The following values are all machine-learning estimates of the named functional's results, rather than calculations or measurements. Some random noise has been added.

Density functional theory with estimated r²SCAN puts the interfacial segregation energy (energy at the preferred interface site, taking the semiconductor interior as zero) for an interface between Ta and SiGe(110) containing Se occupying one Si site (remark: an idealized interface) at -2.8 eV.
If you need the energy of segregation (dopant at the optimal interface site minus dopant in the semiconductor) for C on a host lattice site at the boundary between SiGe(110) and a film of Yb (remark: an idealized interface), estimated r²SCAN gives -0.5 eV.
The table lists the estimated r²SCAN interfacial segregation energy for vanadium at an interstitial site at the buried interface of K (bcc)-covered Si(100) (remark: an idealized interface) as -1.23 eV.
The estimated r²SCAN data give the interfacial segregation energy for the Au_i defect at the junction of Er5Si3 (Mn5Si3 type) and Ge(100) (remark: an idealized interface) as -3.5 eV.
Within estimated r²SCAN, the solute segregation energy (energy with the dopant at its preferred interface site less that with it in the semiconductor) for one Mg atom in place of a host Si atom at the interface of Er (hcp) on SiGe(100) (remark: an idealized interface) comes to -1.7 eV.
Applied to substitutional S on the Si site at the buried interface of NbAu2 (relaxed from COD 1510446)-covered Si(111) (remark: an idealized interface), estimated r²SCAN gives the segregation energy as -1.9 eV.
Applied to the Ga-on-Si substitution where NbIr meets Si(110) (remark: an idealized interface), estimated r²SCAN gives the solute segregation energy (energy with the dopant at its preferred interface site less that with it in the semiconductor) as -0.73 eV.
Going by estimated r²SCAN, the segregation energy for Mo at an interstitial site in the interfacial region of Nb/SiGe(110) (remark: an idealized interface) should be -2.38 eV.
For a system consisting of Mo at an interstitial site sitting between the NiSi2 film and the Ge(111) surface (remark: an idealized interface), the estimated r²SCAN segregation energy (final minus initial energy as the dopant leaves the semiconductor interior for the best interface site) is -3.8 eV.
Evaluating the dopant segregation energy (positive if the dopant prefers the semiconductor interior to every interface site) for interstitial S at the interface of Y0.6B0.4O1.5 on Si(100) (remark: an idealized interface; a learned potential made the glass) with estimated r²SCAN gives -2.54 eV.
For substitutional Se located at the SiGe(100)/V3Ge boundary (remark: an idealized interface), the segregation energy (negative when the best interface site is more stable than a site inside the semiconductor) expected from estimated r²SCAN is -2.9 eV.
With exchange and correlation described by estimated r²SCAN, the interfacial segregation energy (energy at the preferred interface site, taking the semiconductor interior as zero) for an interface between Ru (hcp) and SiGe(100) containing In substituting for Si (remark: an idealized interface) is -0.81 eV.
With the estimated r²SCAN functional, the segregation energy per dopant atom for Ta at an interstitial site at the interface of Ti2AlC on SiGe(100) (remark: an idealized interface) works out to -3.5 eV.
Turning to a single vanadium interstitial in the interfacial region of YSb/Si(100) (remark: an idealized interface), the estimated r²SCAN bulk-to-interface segregation energy amounts to -1.4 eV.
For a system consisting of substitutional Be on the Si site where Zr5Te4 meets Si(110) (remark: an idealized interface), the estimated r²SCAN segregation energy (energy change on moving the dopant from inside the semiconductor to its most stable interface site) is about -2.42 eV.
According to estimated r²SCAN, the best-site segregation energy (interface minus semiconductor interior) for the PdGe/Si(111) heterointerface hosting a single Zn interstitial (remark: an idealized interface) equals -1.8 eV.
The estimated r²SCAN functional places the segregation energy (minimum dopant energy over interface sites minus its energy within the semiconductor) for S on the Si sublattice at the junction of NbGe2 and Si(111) (remark: an idealized interface) at -2.3 eV.
